Surrogate-model predictions

1. baddeleyite-type hafnia, W_{Hf}-W_{Hf} complex: estimated HSE06 (remark: shallow levels aren't counted) (3+/2+) thermodynamic transition level above the valence band edge 2.56 eV